# Neural-network predictions (not calculations)

crystal & method & remark & E$_c$(second layer) - E$_c$(first layer) [eV] \\
\hline
In0.9375Ga0.0625P/ZnS0.25Se0.75 on In0.75Al0.25As(001) & ML-HSE06 with spin–orbit coupling & this method failed a lab check & 0.28 \\
HgZnS (Hg fraction 0.375)/HgMgS (Hg fraction 0.5625) heterojunction, pseudomorphic on GaAs(001) & ML-HSE06 with spin–orbit coupling & this method failed a lab check & -0.23 \\
In$_{0.3125}$Ga$_{0.6875}$As$_{0.125}$Sb$_{0.875}$/AlGaSb (Al fraction 0.375) heterojunction, pseudomorphic on AlSb(001) & ML-HSE06 with spin–orbit coupling & this method failed a lab check & 0.56 \\
GeSn (Sn fraction 0.125)/InGaP (In fraction 0.5625) heterojunction, pseudomorphic on Si$_{0.375}$Ge$_{0.625}$(001) & ML-HSE06 with spin–orbit coupling & this method failed a lab check & 0.21 \\